Task: estimate the ML-r²SCAN result for BaCuSe2 (P1).
Answer: elastic stiffness constant C33 64 GPa

Task: estimate the ML-r²SCAN result for monoclinic CdNbTa₉CaO₂₉ (Cm, no. 8).
Answer: elastic stiffness constant C33 305 GPa

Task: estimate the ML-r²SCAN result for Sr8Pt2In (C2/m).
Answer: elastic stiffness constant C33 37 GPa

Q: What does ML-r²SCAN give for Sc2Ti (C2/c)?
A: The elastic stiffness constant C33 is 116 GPa.

Task: estimate the ML-r²SCAN result for CaAg2ZnF8 (P-1).
Answer: elastic stiffness constant C33 99 GPa

Task: estimate the ML-r²SCAN result for monoclinic Ta₃Co₂Si₃Rh₄ (C2/m, no. 12).
Answer: elastic stiffness constant C33 388 GPa

Q: What does ML-r²SCAN give for orthorhombic TcPuB₄ (Pbam, no. 55)?
A: The elastic stiffness constant C33 is 422 GPa.

Q: What does ML-r²SCAN give for tetragonal Al₂SiO₅ (P4₂/mnm, no. 136)?
A: The elastic stiffness constant C33 is 365 GPa.

Task: estimate the ML-r2SCAN+rVV10 result for TiTa2O6 (C2/m).
Answer: elastic stiffness constant C33 338 GPa

Q: What does ML-r²SCAN give for orthorhombic ordered Ba₀.₄Sr₀.₆MgSn₂ (Pna2₁, no. 33)?
A: The elastic stiffness constant C33 is 73 GPa.

Q: What does ML-r²SCAN give for tetragonal AlCo₃W₂ (P4/mmm, no. 123)?
A: The elastic stiffness constant C33 is 329 GPa.

Task: estimate the ML-r2SCAN+U result for rhombohedral Os₃Co₆Cr₃V₃O₂₅ (R-3, no. 148).
Answer: elastic stiffness constant C33 323 GPa

Q: What does ML-r²SCAN give for tetragonal SnMg₂Ru (P4/mmm, no. 123)?
A: The elastic stiffness constant C33 is 117 GPa.

Q: What does ML-r²SCAN give for tetragonal Al₃PdP₂Se₂ (P-4m2, no. 115)?
A: The elastic stiffness constant C33 is 97 GPa.

Q: What does ML-r2SCAN+rVV10 give for orthorhombic HgAg₂TeBr₂ (Cmc2₁, no. 36)?
A: The elastic stiffness constant C33 is 38 GPa.

Task: estimate the ML-r²SCAN result for monoclinic IrFe₅V₂O₁₃ (Cc, no. 9).
Answer: elastic stiffness constant C33 281 GPa

Q: What does ML-r²SCAN give for trigonal Ga₂Ti₄C₃ (P-3m1, no. 164)?
A: The elastic stiffness constant C33 is 272 GPa.

Q: What does ML-r²SCAN give for monoclinic Sb₇Ir₃O₁₈ (Cm, no. 8)?
A: The elastic stiffness constant C33 is 148 GPa.

Q: What does ML-r²SCAN give for Hf8Cr8Si7Ge7 (I4/mmm)?
A: The elastic stiffness constant C33 is 243 GPa.

Task: estimate the ML-r²SCAN result for trigonal Mn₂Mg₃Hf₁₀ (P3m1, no. 156).
Answer: elastic stiffness constant C33 156 GPa

Task: estimate the ML-r²SCAN result for triclinic Sb₃Te₄Rh₆Se₈ (P-1, no. 2).
Answer: elastic stiffness constant C33 146 GPa

Task: estimate the ML-r²SCAN result for rhombohedral Cr₈GaZn₃S₁₆ (R3m, no. 160).
Answer: elastic stiffness constant C33 154 GPa

Q: What does ML-r²SCAN give for tetragonal GaAlRh₂Ba (P4/nmm, no. 129)?
A: The elastic stiffness constant C33 is 112 GPa.

Q: What does ML-r²SCAN give for orthorhombic IrTmSi (Pnma, no. 62)?
A: The elastic stiffness constant C33 is 250 GPa.

Q: What does ML-r2SCAN+rVV10 give for Cs4RbSnP3 (P21/c)?
A: The elastic stiffness constant C33 is 32 GPa.

Q: What does ML-r²SCAN give for Sr2CaLaSn4 (R-3)?
A: The elastic stiffness constant C33 is 70 GPa.

Task: estimate the ML-r²SCAN result for rhombohedral CdV₂Ge₂SbSe₆ (R-3m, no. 166).
Answer: elastic stiffness constant C33 84 GPa

Task: estimate the ML-r²SCAN result for trigonal MgAg₂GeCu (P3m1, no. 156).
Answer: elastic stiffness constant C33 146 GPa

Task: estimate the ML-r²SCAN result for monoclinic Cr₂O₅Se (C2/m, no. 12).
Answer: elastic stiffness constant C33 178 GPa

Q: What does ML-r²SCAN give for Ca2GeRhGa (Imm2)?
A: The elastic stiffness constant C33 is 106 GPa.

Q: What does ML-r²SCAN give for orthorhombic FeLa₂Ge₄ (Amm2, no. 38)?
A: The elastic stiffness constant C33 is 123 GPa.

Q: What does ML-r²SCAN give for tetragonal CoMn₄Nb₅ (P4/mmm, no. 123)?
A: The elastic stiffness constant C33 is 393 GPa.